# A fitted model's guesses for real and hypothetical materials (not simulated directly)

According to ML-r2SCAN, the (10-14) surface of BaSrCa4O6 [P63/mmc] (from the bulk band edges) has an ionization potential of 3.6 eV.
At the ML-r2SCAN level, SmAgS2(001) [I41md] (from the bulk band edges) (remark: 4f levels left out) shows an ionization potential of 5.1 eV.
According to ML-HSE06, the (102) surface of Ce2SiO4Se [Pbcm] (from the bulk band edges) has an ionization potential of 5.5 eV.
At the ML-HSE06 level, the (10-17) surface of LaScN2 [R-3m] (from the bulk band edges) shows an ionization potential of 2.7 eV.
At the ML-r2SCAN+U level, the (011) surface of Mn4Zn3Sn4GeO16 [Imma] (from the bulk band edges) shows an ionization potential of 4.8 eV.
At the ML-r2SCAN level, SrFe4O7(101) [C2/c] (from the bulk band edges) shows an ionization potential of 5.9 eV.
At the ML-HSE06 level, C26H42Cl4N4O(001) [P1] (from the bulk band edges) shows an ionization potential of 5.9 eV.
At the ML-r2SCAN+rVV10 level, Na15Si5Ge2As13(011) [P21/c] (from the bulk band edges) shows an ionization potential of 3.7 eV.
According to ML-r2SCAN, CaFe3O4(110) [Pm-3n] (from the bulk band edges) has an ionization potential of 3.6 eV.
According to ML-r2SCAN+U, Ca2CO4(111) [Fd-3m] (from the bulk band edges) has an ionization potential of 4.0 eV.
At the ML-r2SCAN+rVV10 level, the (010) surface of GaOF [Cc] (from the bulk band edges) shows an ionization potential of 9.3 eV.
At the ML-r2SCAN level, Sr2ZrO4(107) [I4/mmm] (from the bulk band edges) shows an ionization potential of 4.9 eV.
At the ML-HSE06 level, NaMgP(10-11) [P63/mmc] (from the bulk band edges) shows an ionization potential of 3.4 eV.
According to ML-r2SCAN, SrAgNbO4(101) [P21/m] (from the bulk band edges) has an ionization potential of 5.6 eV.
According to ML-r2SCAN+U, the (110) surface of CaFeO2 [P-421m] (from the bulk band edges) has an ionization potential of 4.8 eV.
At the ML-HSE06 level, Ra28Bi14WO10(110) [I4mm] (from the bulk band edges) shows an ionization potential of 2.6 eV.